# A fitted model's guesses for known or invented materials

According to ML-r2SCAN+rVV10, NbSeI3 (space group P21) has a vibrational free energy (50 K) of 19.8 meV/atom.
According to ML-r2SCAN meta-GGA, Zr5Rh3 (space group P63/mcm) has a vibrational free energy (50 K) of 23.8 meV/atom.
At the ML-r2SCAN+U level, PtCu4O5 (space group P4_2/m) shows a vibrational free energy (50 K) of 62.9 meV/atom.
According to ML-r2SCAN+rVV10, ZnMgTe2 (space group P3m1) has a vibrational free energy (50 K) of 25.2 meV/atom.
According to ML-r2SCAN+rVV10, IrInCl6 (space group P-1) has a vibrational free energy (50 K) of 34.8 meV/atom.
At the ML-r2SCAN meta-GGA level, Ra3ZnTiWO9 (space group P63mc) shows a vibrational free energy (50 K) of 55.1 meV/atom.
According to ML-r2SCAN meta-GGA, Ga2H3Ta3O9 (space group C2/m) has a vibrational free energy (50 K) of 103.6 meV/atom.
At the ML-r2SCAN+U+rVV10 level, CaZrCl6 (space group P-31m) shows a vibrational free energy (50 K) of 30.7 meV/atom.
At the ML-r2SCAN+U level, TaFeCa2O6 (space group P2_1/c) shows a vibrational free energy (50 K) of 62.5 meV/atom.
According to ML-r2SCAN meta-GGA, PbAsO2Cl (space group P2_12_12_1) has a vibrational free energy (50 K) of 44.6 meV/atom.
At the ML-r2SCAN+rVV10 level, BiSeBr (space group Pnma) shows a vibrational free energy (50 K) of 17.2 meV/atom.
At the ML-r2SCAN meta-GGA level, PbLi2GeO4 (space group Pmn2_1) shows a vibrational free energy (50 K) of 67.5 meV/atom.
At the ML-r2SCAN meta-GGA level, HgPbF6 (space group R-3) shows a vibrational free energy (50 K) of 39.6 meV/atom.
According to ML-r2SCAN meta-GGA, CaLaP (space group P6_3/mmc) has a vibrational free energy (50 K) of 27.3 meV/atom.
At the ML-r2SCAN+U level, Co3Fe2Li8O13 (space group P31m) shows a vibrational free energy (50 K) of 76.6 meV/atom.
According to ML-r2SCAN+rVV10, SnSr4BrN2Cl6 (space group Pnma) has a vibrational free energy (50 K) of 35.0 meV/atom.
At the ML-r2SCAN meta-GGA level, SnCaTeO6 (space group P312) shows a vibrational free energy (50 K) of 71.8 meV/atom.
At the ML-r2SCAN meta-GGA level, Nb4Si5 (space group P4_2/nmc) shows a vibrational free energy (50 K) of 48.7 meV/atom.
At the ML-r2SCAN meta-GGA level, AgSnO5V (space group C2/c) shows a vibrational free energy (50 K) of 65.4 meV/atom.
According to ML-r2SCAN meta-GGA, La5B4N9 (space group Pbcm) has a vibrational free energy (50 K) of 87.3 meV/atom.
At the ML-r2SCAN meta-GGA level, PtLa3 (space group Pnma) shows a vibrational free energy (50 K) of 11.0 meV/atom.
According to ML-r2SCAN meta-GGA, Cs3Ba2H14IrPd2 (space group P2_1/m) has a vibrational free energy (50 K) of 127.1 meV/atom.
At the ML-r2SCAN meta-GGA level, Zr4S5As2 (space group I4cm) shows a vibrational free energy (50 K) of 37.2 meV/atom.
At the ML-r2SCAN meta-GGA level, Cr3La2O12 (space group Fddd) shows a vibrational free energy (50 K) of 72.6 meV/atom.